Crystal & Space group & System & Functional & Remark & Result \\
\hline
Ga2CrPuO8 & Cmmm & (041) surface & ML-r2SCAN & - & surface energy 0.75 J/m² \\
amorphous Ta48Ba43Cu9 oxide & - & - & ML-r2SCAN with HSE06's shift & a learned potential made the glass; this method failed a lab check & predicted Tauc gap 4.87 eV \\